These calculated values have been blurred a little, so none is exact.

When Mg in place of Ge or Si at the interface of Ge on Si0.25Ge0.75(001) (0.79×10¹⁴ per cm²) (remark: the alloy is an ordered stand-in) is treated with approximate r2SCAN, the E(impurity at interface) − E(impurity in bulk Ge) is 0.1 eV.
The approximate HSE06 value of the energy of segregation to the interface from within Al<sub>0.5</sub>Ga<sub>0.5</sub>As for the Al<sub>0.5</sub>Ga<sub>0.5</sub>As/GaAs(001) heterostructure with an interfacial As atom replaced by Te (sheet concentration of 1.56×10¹⁴ atoms/cm²) is about 0.03 eV.
If approximate HSE06 is used for Bi in place of Ge or Si at the interface of Ge on Si(111) (1.95×10¹⁴ per cm²), the resulting E(impurity at interface) − E(impurity in bulk Si) is 0.03 eV.
For the energy of segregation to the interface from within GaAs for Cd in place of Al or Ga at the interface of Al0.25Ga0.75As on GaAs(001) (1.56×10¹⁴ per cm²), the approximate r2SCAN value is about 0.0 eV.
Approximate HSE06 energy of segregation to the interface from within Si<sub>0.25</sub>Ge<sub>0.75</sub> for Ge on (001)-oriented Si<sub>0.25</sub>Ge<sub>0.75</sub> with Mg occupying Ge or Si lattice sites at the interface (sheet concentration of 1.59×10¹⁴ atoms/cm²) (remark: the alloy is an ordered stand-in): about -0.2 eV.
Based on approximate HSE06, the energy of segregation to the interface from within AlN for the AlN/GaN(0001) heterostructure with an interfacial N atom replaced by Te (sheet concentration of 2.85×10¹⁴ atoms/cm²) is estimated at -1.18 eV.
We report the approximate r2SCAN energy of segregation to the interface from within Al<sub>0.25</sub>Ga<sub>0.75</sub>As for scandium substituted for aluminum or gallium at the interface between Al<sub>0.25</sub>Ga<sub>0.75</sub>As and the GaAs(001) substrate (sheet concentration of 0.78×10¹⁴ atoms/cm²) as 0.03 eV.
For reference, the approximate r2SCAN energy of segregation to the interface from within Si<sub>0.5</sub>Ge<sub>0.5</sub> for interstitial hydrogen at the interface of Si<sub>0.5</sub>Ge<sub>0.5</sub> grown on (001)-oriented germanium (sheet concentration of 0.78×10¹⁴ atoms/cm²) (remark: the alloy is an ordered stand-in) is about 0.01 eV.
Density functional theory with approximate r2SCAN puts the E(impurity at interface) − E(impurity in bulk Ge) for interstitial Br at the Ge/Si(111) interface (sheet concentration of 1.95×10¹⁴ atoms/cm²) (remark: another sort of site lies lower) at 0.03 eV.
Evaluating the energy of segregation to the interface from within In<sub>0.5</sub>Ga<sub>0.5</sub>As for the In<sub>0.5</sub>Al<sub>0.5</sub>As/In<sub>0.5</sub>Ga<sub>0.5</sub>As(001) heterostructure with an interfacial As atom replaced by O (sheet concentration of 1.44×10¹⁴ atoms/cm²) with approximate r2SCAN gives about -1.0 eV.
The energy of segregation to the interface from within GaAs for the fluorine interstitial at the interface between In<sub>0.5</sub>Ga<sub>0.5</sub>P and the GaAs(001) substrate (sheet concentration of 1.56×10¹⁴ atoms/cm²), according to approximate r2SCAN, is -0.35 eV.
Modelling the AlN/GaN(0001) heterostructure with an interfacial N atom replaced by Te (sheet concentration of 2.85×10¹⁴ atoms/cm²) with approximate r2SCAN, one finds that the energy of segregation to the interface from within GaN is -0.01 eV.
In approximate r2SCAN, the energy of segregation to the interface from within Si<sub>0.75</sub>Ge<sub>0.25</sub> associated with Mg in place of Ge or Si at the interface of Si0.75Ge0.25 on Si(001) (0.84×10¹⁴ per cm²) (remark: the alloy is an ordered stand-in) is about 0.1 eV.
The E(impurity at interface) − E(impurity in bulk Ge) obtained with approximate r2SCAN for Zn in place of Ge or Si at the interface of Ge on Si(110) (1.59×10¹⁴ per cm²) is about 0.2 eV.
The approximate r2SCAN result for the energy of segregation to the interface from within InP of Al in place of Ga or In at the interface of In0.5Ga0.5As on InP(001) (0.72×10¹⁴ per cm²) is about 0.0 eV.
